Estimates from a network trained on simulations for known or invented materials (not first-principles results).

Calculations on amorphous Ta64La26Zr10 oxide with ML-r2SCAN+rVV10 (remark: a learned potential made the glass) yield a Young modulus of 91 GPa.

Calculations on amorphous Si0.39Mg0.31La0.24Ti0.06O0.83N0.49 with an ML model of a learned potential yield a ρ of 4.0 g/cm^3.